Estimates for ideal, clean interfaces

| Compound | Method | Remark | Result |
|---|---|---|---|
| rhombohedral KHoS<sub>2</sub> (10-11)/orthorhombic YF<sub>3</sub> (111) interface | estimated r2SCAN+rVV10 | - | work per unit area to separate the interface into two free surfaces 0.88 J m⁻² |
| Pb(111) on ZrO2(001) (baddeleyite structure) | estimated r2SCAN+rVV10 | this method failed a lab check: a work of adhesion's change between two substrates | reversible work per unit area to separate the interface into two free surfaces 0.47 J m⁻² |